Machine-learning estimates, not calculations

{"compound": "monoclinic HfO2", "space_group": "P21/c", "system": "Ag on Hf's site next to Mg on Hf's site", "method": "ML-predicted HSE06", "remark": "shallow levels aren't counted", "ε(-3/-4) measured down from the conduction band edge [eV]": 3.3}
{"compound": "SiC", "space_group": "F-43m", "system": "Zr migration by the vacancy mechanism, 3C, on C's site, paired with a vacancy of C, charge 0", "method": "ML-estimated r2SCAN", "migration enthalpy [eV]": 5.95}
{"compound": "Al2O3", "space_group": "R-3c", "system": "As on the Al site paired with a Al vacancy in charge state -1, corundum", "method": "surrogate HSE06", "kinetic barrier to long-range diffusion [eV]": 2.59}
{"compound": "low quartz (SiO2)", "system": "complex of substitutional cadmium on the silicon sublattice and a potassium atom at an interstitial site", "method": "ML-HSE06", "remark": "shallow levels aren't counted", "0/-1 ionization level above the VBM [eV]": 1.96}